Values estimated by a neural network for materials that may not exist (not first-principles results)

[ML-r2SCAN+rVV10] interface between Zn(0001) and Ti2N(110) (remark: this method failed a lab check): work of separation W_sep = 2.91 J/m2
[ML-r2SCAN+rVV10] interface between TiAl(101) and La-ended La2SiO5(010) (remark: this method failed a lab check): work of separation W_sep = 1.29 J/m2
[ML-r2SCAN+rVV10] interface between Cd(0001) and RuB2(110) (remark: this method failed a lab check): work of separation W_sep = 1.75 J/m2
[ML-r2SCAN+rVV10] interface between Pt(001) and WB(110) (remark: this method failed a lab check): work of separation W_sep = 4.44 J/m2
[ML-r2SCAN+rVV10] interface between Al3Sc(111) and LaScO3(001) (remark: this method failed a lab check): work of separation W_sep = 1.39 J/m2
[ML-r2SCAN+rVV10] interface between Fe(110) and B-ended W2B(001) (remark: this method failed a lab check): work of separation W_sep = 4.90 J/m2
[ML-r2SCAN+rVV10] interface between CuAu(101) and SrF2(110) (remark: this method failed a lab check): work of separation W_sep = 0.46 J/m2
[ML-r2SCAN+rVV10] interface between Ti(0001) and BeAl2O4(100) (remark: this method failed a lab check): work of separation W_sep = 2.51 J/m2
[ML-r2SCAN+rVV10] interface between Ru(0001) and CaMoO4(112) (remark: this method failed a lab check): work of separation W_sep = 1.07 J/m2
[ML-r2SCAN+rVV10] interface between Ca(111) and LiF(110) (remark: this method failed a lab check): work of separation W_sep = 0.52 J/m2
[ML-r2SCAN+rVV10] interface between Sr(111) and TaN-ended Ta2N(−12−11) (remark: this method failed a lab check): work of separation W_sep = 1.78 J/m2
[ML-r2SCAN+rVV10] interface between TiN(001) and NaTaO3(001) (remark: this method failed a lab check): work of separation W_sep = 1.22 J/m2
[ML-r2SCAN+rVV10] Cd(0001) on TaC(110) (rock salt structure) (remark: this method failed a lab check): work of separation W_sep = 2.26 J/m2
[ML-r2SCAN+rVV10] CuAu(101) on YVO4(100) (zircon structure) (remark: this method failed a lab check): work of separation W_sep = 0.64 J/m2
[ML-r2SCAN+rVV10] interface between Au(001) and AlPO4(10−12) (remark: this method failed a lab check): work of separation W_sep = 0.43 J/m2
[ML-r2SCAN+rVV10] interface between In(101) and OsO2(110) (remark: this method failed a lab check): work of separation W_sep = 1.97 J/m2
[ML-r2SCAN+rVV10] interface between Cd(0001) and K-ended KMgF3(001) (remark: this method failed a lab check): work of separation W_sep = 0.27 J/m2
[ML-r2SCAN+rVV10] interface between Sb(0001) and SrMoO4(112) (remark: this method failed a lab check): work of separation W_sep = 0.33 J/m2
[ML-r2SCAN+rVV10] Ag(111) on LiNbO3(11−20) (lithium niobate structure) (remark: this method failed a lab check): work of separation W_sep = 0.61 J/m2
[ML-r2SCAN+rVV10] interface between Zn(0001) and PdCoO2(01−11) (remark: this method failed a lab check): work of separation W_sep = 1.76 J/m2
[ML-r2SCAN+rVV10] AgMg(110) on V-ended SrVO3(001) (cubic perovskite structure) (remark: this method failed a lab check): work of separation W_sep = 1.58 J/m2
[ML-r2SCAN+rVV10] TiN(001) on C-ended Ti3AlC(111) (antiperovskite structure) (remark: this method failed a lab check): work of separation W_sep = 2.69 J/m2
[ML-r2SCAN+rVV10] interface between Au(111) and NaF(110) (remark: this method failed a lab check): work of separation W_sep = 0.51 J/m2
[ML-r2SCAN+rVV10] CuAu(101) on C-ended MoC(0001) (tungsten carbide structure) (remark: this method failed a lab check): work of separation W_sep = 3.38 J/m2
[ML-r2SCAN+rVV10] Ni(111) on TiSi2(111) (C49 structure) (remark: this method failed a lab check): work of separation W_sep = 3.94 J/m2
[ML-r2SCAN+rVV10] RuAl(110) on Sn-ended SrSnO3(010) (orthorhombic perovskite structure) (remark: this method failed a lab check): work of separation W_sep = 2.23 J/m2
[ML-r2SCAN+rVV10] interface between Pd(111) and MgO(110) (remark: this method failed a lab check): work of separation W_sep = 1.96 J/m2
[ML-r2SCAN+rVV10] interface between Al(001) and TaB(111) (remark: this method failed a lab check): work of separation W_sep = 3.34 J/m2
[ML-r2SCAN+rVV10] interface between Rh(001) and SrMoO3(110) (remark: this method failed a lab check): work of separation W_sep = 2.54 J/m2
[ML-r2SCAN+rVV10] interface between Bi(0001) and C49-type TiSi2(001) (remark: this method failed a lab check): work of separation W_sep = 0.81 J/m2
[ML-r2SCAN+rVV10] interface between Al3Sc(111) and O-ended PtCoO2(0001) (remark: this method failed a lab check): work of separation W_sep = 4.28 J/m2
[ML-r2SCAN+rVV10] interface between Tl(0001) and Sr-ended SrZrO3(101) (remark: this method failed a lab check): work of separation W_sep = 0.59 J/m2